{"compound": "strontium zincate", "space_group": "P-4m2", "system": "(112) face", "method": "ML-r2SCAN+rVV10", "ionization energy [eV]": 4.14}